{"compound": "As4S4", "space_group": "P21/c", "system": "interstitial gallium", "method": "ML-r2SCAN+rVV10, against HSE06's band edges", "deepest defect energy level (above the VBM or below the CBM, whichever is closer) [eV]": 1.10}
{"compound": "Re3OsW8C12", "space_group": "P-3m1", "method": "ML-r2SCAN", "reflectance dip wavelength [nm]": 524}
{"compound": "Sc2Zr3H4S2", "space_group": "I4/mmm", "method": "ML-r2SCAN", "modulus of elasticity [GPa]": 140}
{"compound": "Cs2Rb4Ce3Y6S18", "space_group": "C2/m", "method": "ML-r2SCAN with spin–orbit coupling", "energy separation of the spin-split conduction bands [meV]": 0.0}
{"compound": "RbMo3Se3", "space_group": "P63/m", "method": "ML-r2SCAN", "universal anisotropy factor A_U": 3.8}
{"compound": "C14H12BBrN2O2", "space_group": "C2/m", "method": "ML-r2SCAN+rVV10", "C11 [GPa]": 19}
{"compound": "Sm2Pt9Al3", "space_group": "C2/c", "method": "ML-r2SCAN", "hyperbolic bandwidth [eV]": 0.000}
{"compound": "Cs2RbK2ReO6", "space_group": "C2/m", "method": "ML-r2SCAN shifted to the HSE06 gap", "V-number": 17.1}
{"compound": "La2Pt4Sb3As", "space_group": "P-4m2", "method": "ML-r2SCAN", "volume-specific absorption cross-section σ_abs/V of a small sphere in H₂O (400–700 nm) [μm²/μm³]": 16.5}
{"compound": "Ir3CuZn8", "space_group": "R3m", "method": "ML-r2SCAN", "figure of merit ρ_0λ [×10⁻¹⁶ Ω m²]": 16.9}
{"compound": "olivine-type Ca2GeS4", "method": "ML-r2SCAN", "valence band DOS mass [m_0]": 2.63}
{"compound": "TiSi2(001) (C54 structure)/CuZn(110) interface", "method": "ML-r2SCAN+rVV10", "metal–substrate distance [angstrom]": 2.12}